Rough figures, taken from calculations and perturbed at random.

For 1L-Mo0.5W0.5Te2/1L-BiTeI (remark: unreliable, as it has next to no gap; this method failed a lab check: barrier for holes), the valence-band edge of the bottom layer above that of the top layer at the approximate r2SCAN+rVV10 with HSE06 band edges level of theory is about -1.27 eV.
Approximate r²SCAN E_mig for 3D diffusion for migration of the Al interstitial in calcium fluoride (Fm-3m, fluorite-type, +3 charge state) (remark: 2 of the search's elastic bands or relaxations gave no result, which could hide a lower path): about 1.90 eV.
If you need the segregation energy from bulk In0.5Ga0.5P for Sn_Al, Sn_Ga or Sn_In at the In0.5Al0.5P/In0.5Ga0.5P(001) interface (0.78·10¹⁴ at./cm²), approximate r²SCAN gives 0.00 eV.
In this work, the minimum energy found with respect to the nearest pair for charge +1 and defect–defect distance 4.68 Å for a Mg–Al defect pair (Mg_Zn–Al_Zn) in IGZO (P2/m, alloy in an ordered configuration) at the approximate r²SCAN level is about 0.19 eV.
The table lists the approximate HSE site energy w.r.t. the main interface site (substitutional, 1st Si atomic layer) for the Si0.5Ge0.5/Si(110) heterojunction with Sn on an interfacial Ge or Si site (1.19·10¹⁴ at./cm²) (remark: the alloy is an ordered stand-in) as about 0.00 eV.
Evaluating the conduction-band edge of the film above that of the substrate for P21 Te2O5(001) on P63/mmc MoS2(0001) with approximate r2SCAN+rVV10 with HSE06 band edges gives -1.1 eV.
Checked the approximate HSE (+/3−) transition level above the valence band for a vacancy–Nb defect pair (V_Ti–Nb_Ti) in rutile (titanium dioxide) (remark: sensitive to the host's soft mode; the host may rearrange around Nb_Ti–v_Ti(+1)) and got about 0.91 eV.
Our approximate r2SCAN+rVV10 with HSE06 band edges estimate of the valence-band edge of the bottom layer above that of the top layer for BiClTe on HfS3 (remark: this method failed a lab check: barrier for holes) is -0.53 eV.
